Estimates from a network trained on simulations for real and hypothetical materials.

Crystal  Symmetry  System  Functional  Result
LiGaSeS (010) surface  Cc  -  ML-r2SCAN meta-GGA  ionization energy 6.37 eV
(AuBr)(Br2)  P2_1/c  (010) face  ML-r2SCAN+rVV10  surface energy 0.15 J/m²